Properties predicted by machine learning for real and hypothetical materials.

B2 Eu1 O6 Zr1 (space group R-3) | ML-r2SCAN | hole effective mass m_h* in the (001) plane: 40 m₀
Cs3 H8 Hg2 Rb1 (space group P-3m1) | ML-r2SCAN | hole effective mass m_h* in the (001) plane: 1.78 m₀